Crystal	Symmetry	Functional	Electronic permittivity
Mg2Si2Ag4TeS3O4	P-1, No. 2	ML-r2SCAN meta-GGA	5.21
OsVLiSi	F-43m, No. 216	ML-r2SCAN meta-GGA	28.2
huntite-type NdGa3B4O12	-	ML-r2SCAN meta-GGA	3.37
AuAgP3	C2/m, No. 12	ML-r2SCAN meta-GGA	14.1